Estimated by a model fitted to DFT

baddeleyite-type hafnium dioxide, complex of an interstitial copper atom and a copper dopant on a hafnium site by surrogate HSE06 hybrid DFT -> E_bind (energy cost of separating the pair) for (Cu_{Hf}-Cu_{i})[0] formed from Cu_{Hf}[2-] + Cu_{i}[2+] 2.28 eV